{"compound": "amorphous boron-carbon-nitrogen-hydrogen (19 at.% B, 30 at.% C, 18 at.% N and 33 at.% H, 2.721 g/cm3)", "method": "ML-r2SCAN+rVV10", "remark": "a learned potential made the glass; the potential biases the coordination", "average CN": 4}